Machine-learning estimates, not calculations

Pd(111) coating on Ca-terminated orthorhombic perovskite-type CaZrO₃(010); estimated r²SCAN+rVV10 (remark: this method failed a lab check: a work of adhesion's change between two substrates); work of separation: 1.24 J/m²
P63/mmc V2GaC(10-10) on I41/amd HfSiO4(100); estimated r²SCAN+rVV10 (remark: this method failed a lab check: work of separation); work of separation: 0.67 J/m²
TlCl(100) with a NiSi₃P₄(100) overlayer; estimated r²SCAN+rVV10; work of separation: 0.27 J/m²
Ca(001) coating on anti-anatase-type Mo₂N(001); estimated r²SCAN+rVV10 (remark: this method has passed no lab check, and failed one on pairs that react); work of separation: 1.76 J/m²
ScB₂(112̄0) with a Nb₅Te₄(100) overlayer; estimated r²SCAN+rVV10; work of separation: 1.05 J/m²
Cs₂P₃(001) with a tetragonal MoO₂(001) overlayer; estimated r²SCAN+rVV10 (remark: this method failed a lab check: work of separation); work of separation: 0.36 J/m²
SrS(100) with a NbSe₂(0001) overlayer; estimated r²SCAN+rVV10 (remark: this method failed a lab check: work of separation); work of separation: 0.46 J/m²
YMg(110) with a Bi(011̄2) overlayer; estimated r²SCAN+rVV10; work of separation: 1.82 J/m²
AlP(111)B with a CaI₂(0001) overlayer; estimated r²SCAN+rVV10; work of separation: 0.19 J/m²
RuAl(110) coating on anti-CdI2-type Ta₂C(011̄2); estimated r²SCAN+rVV10 (remark: this method has passed no lab check, and failed one on pairs that react); work of separation: 3.96 J/m²
La(111) coating on rock salt-type LiF(001); estimated r²SCAN+rVV10 (remark: this method failed a lab check: a work of adhesion's change between two substrates); work of separation: 0.3 J/m²
Nb₂GaC(101̄0) with a TiAlN₂(001) [rock salt (100)] overlayer; estimated r²SCAN+rVV10; work of separation: 1.94 J/m²
NiSi(111) with a TiB(001) overlayer; estimated r²SCAN+rVV10; work of separation: 4.41 J/m²
Fe(110) coating on Al-terminated aluminium diboride-type AlB₂(0001); estimated r²SCAN+rVV10 (remark: this method has passed no lab check, and failed one on pairs that react); work of separation: 4.39 J/m²
Co₂Al₉(101) with a Ti₃SiC₂(0001) overlayer; estimated r²SCAN+rVV10; work of separation: 4.05 J/m²
Ti₂GaC(101̄0) with a Nb₂AlC(101̄0) overlayer; estimated r²SCAN+rVV10; work of separation: 4.81 J/m²
tetragonal BaTiO₃(210) with a BaCu₄S₃(011) overlayer; estimated r²SCAN+rVV10; work of separation: 1.1 J/m²
Ce(001) on W-ended W2B(001) (CuAl2 structure); estimated r²SCAN+rVV10 (remark: this method has passed no lab check, and failed one on pairs that react); work of separation: 3.93 J/m²
CuSbS₂(001) with a ScSi(010) overlayer; estimated r²SCAN+rVV10 (remark: this method failed a lab check: work of separation); work of separation: 1.79 J/m²
NbPd₃(001) with a TiB(001) overlayer; estimated r²SCAN+rVV10; work of separation: 4.67 J/m²
fcc Co(100) with a Nb₅Si₃(100) overlayer; estimated r²SCAN+rVV10; work of separation: 4.69 J/m²
Ge(111) with a Nb₃B₂(111) overlayer; estimated r²SCAN+rVV10 (remark: this method failed a lab check: work of separation); work of separation: 3.03 J/m²
Be(101̄1) with a SrGa₄(103) overlayer; estimated r²SCAN+rVV10; work of separation: 1.82 J/m²
Cu(001) coating on rock salt-type NaF(001); estimated r²SCAN+rVV10 (remark: this method failed a lab check: a work of adhesion's change between two substrates); work of separation: 0.41 J/m²
GaS(0001) with a rhombohedral MoS₂(0001) overlayer; estimated r²SCAN+rVV10; work of separation: 0.28 J/m²
In₂O₃(110) with a CoAl(110) overlayer; estimated r²SCAN+rVV10 (remark: this method failed a lab check: work of separation); work of separation: 2.25 J/m²
CuScO₂(101̄0) with a hexagonal MoS₂(0001) overlayer; estimated r²SCAN+rVV10; work of separation: 0.41 J/m²
cubic ZrO₂(110) with a Sr₂PdO₃(001) overlayer; estimated r²SCAN+rVV10; work of separation: 1.79 J/m²
InGaP₂(112) [zincblende (110)] with a TaN(101̄1) [P6̄m2] overlayer; estimated r²SCAN+rVV10 (remark: this method failed a lab check: work of separation); work of separation: 2.8 J/m²
Lu₂Sn₂O₇(110) with a SrGd₂O₄(001) overlayer; estimated r²SCAN+rVV10; work of separation: 1.64 J/m²
I4/m Ta4N5(001) on I4/mmm Ca4Bi2O(001); estimated r²SCAN+rVV10 (remark: this method failed a lab check: work of separation); work of separation: 1.59 J/m²
Y₄C₅(010) with a Zr(101̄1) overlayer; estimated r²SCAN+rVV10; work of separation: 3.55 J/m²